Estimates, from a fitted model

Columns: ML-estimated band gap [electron volts]; ML-estimated thermal conductivity κ [W m⁻¹ K⁻¹]; ML-estimated static permittivity; ML-estimated Debye temperature [K]; ML-estimated bulk modulus [gigapascals]
In2FeRhO6 = 1.6, 5.2, 18.0, 441, 195
rubidium cesium bismuth selenide Rb0.98Cs0.02Bi3Se5 = 0.47, 0.60, 66, 154, 30.2
Pr0.3La0.7ZnAsO (P4/nmm, no. 129) = 1.4, 2.35, 24.7, 321, 81
LaO0.4F0.6BiSe2 = 0.71, 1.04, 69, 200, 60
Cs3Er(VO4)2 = 3.6, 1.55, 11.4, 267, 45.2
Sr0.5Ba1.5NiWO6 = 3.1, 2.65, 16.7, 400, 140
Cr0.97Cs0.03PS4 = 1.4, 3.87, 8.8, 277, 27.0
HfS0.5Se1.5 = 1.3, 4.81, 29.0, 200, 36.7
cesium potassium mercury arsenide Cs0.15K0.85HgAs = 0.18, 1.15, 14.5, 166, 28.9
LiFO3 = 2.6, 2.04, 6.8, 402, 27.3
Rb2TbAg3Te4 = 1.4, 0.470, 12.0, 150, 28.4
Li2H6Pt0.8La0.2O6 = 3.0, 1.71, 8.4, 409, 49.4
Er0.4Fe2Lu0.6O6Sc = 1.9, 3.87, 25.7, 518, 184
Ce3Cu0.81Cr0.98Al0.02O7 = 1.8, 2.64, 20.8, 396, 140
erbium lithium selenide ErLiSe2 = 2.8, 2.33, 15.8, 248, 45.1
Sr2LuNbO6 double perovskite = 3.9, 2.59, 28.0, 440, 147
potassium yttrium pyrophosphate (KYP2O7) = 7.1, 1.92, 7.1, 398, 45.1
TaAg7Se6 = 1.0, 0.288, 13.4, 148, 46.3
VSbSe6F6 = 1.6, 0.74, 10.6, 179, 18.4
potassium zinc niobium oxide K0.8Zn0.2NbO3 = 3.4, 1.82, 42.8, 447, 114
rubidium cesium cadmium bromide Rb0.6Cs0.4CdBr3 = 3.9, 0.378, 8.9, 135, 16.0
gallium bismuth arsenide GaBi0.1As0.9 = 0.8, 8.5, 14.8, 311, 73
Na2BeSn5SeS7 = 1.8, 0.70, 22.9, 210, 28.4
Zn4GaI2N3 = 2.8, 4.08, 9.9, 298, 79